hexagonal Zr3GeC2 (space group P6_3/mmc), Ge–C exchange defect, charge: 0
functional: ML-r2SCAN
energy to exchange two nearby atoms: 3.6 eV